Predictions of a model fitted to DFT (not simulated directly)

We ran ML-DFT (r2SCAN) on VIr on N-terminated diamond(001) and found that its interfacial energy per unit area (γ_int) is 2.9 J m-2. We ran ML-DFT (r2SCAN) on the LaGa2/InP(001) metal-semiconductor junction and found that its interfacial energy per unit area (γ_int) is -0.3 J m-2. We ran ML-DFT (r2SCAN) on HfH2 on Si(111) and found that its interfacial energy per unit area (γ_int) is 0.9 J m-2. We ran ML-DFT (r2SCAN) on the Ni2Ge/SiGe(001) metal-semiconductor junction and found that its interfacial energy per unit area (γ_int) is 0.7 J m-2. We ran ML-DFT (r2SCAN) on the HfPd3/O-terminated diamond(110) metal-semiconductor junction and found that its interfacial energy per unit area (γ_int) is 0.1 J m-2. When the Ti5Sn3/N-terminated diamond(110) metal-semiconductor junction is calculated with ML-DFT (r2SCAN), the interfacial energy per unit area (γ_int) is 4.1 J m-2. We ran ML-DFT (r2SCAN) on the ScIr/CdTe(001) metal-semiconductor junction and found that its interfacial energy per unit area (γ_int) is 0.5 J m-2. We ran ML-DFT (r2SCAN) on Zr5Ge3 on Cd2SeTe(110) and found that its interfacial energy per unit area (γ_int) is 0.2 J m-2.